{"formula": "Cu2FeO3Br", "sg": "P4/nmm", "xc": "ML-r²SCAN+U+rVV10", "G [GPa]": 30}
{"formula": "Y3Mg2ScS8", "sg": "R-3m", "xc": "ML-r²SCAN", "G [GPa]": 27}
{"formula": "SrAuIn", "sg": "Pnma", "xc": "ML-r²SCAN+rVV10", "G [GPa]": 24}
{"formula": "Zn2Be11S12", "sg": "C2", "xc": "ML-r²SCAN", "G [GPa]": 60}